Neural-network predictions (not simulated directly)

Task: estimate the ML-r²SCAN+rVV10 result for Pm-3m ThTe(100) on Pn-3m SiC2N4(110) (remark: this method failed a lab check).
Answer: work of separation (WoS) 2.03 J m⁻²

Task: estimate the ML-r²SCAN+rVV10 result for the mullite-type Bi2Al4O9(010)/rhombohedral bismuth(01-12) interface (remark: this method failed a lab check).
Answer: work of separation (WoS) 0.27 J m⁻²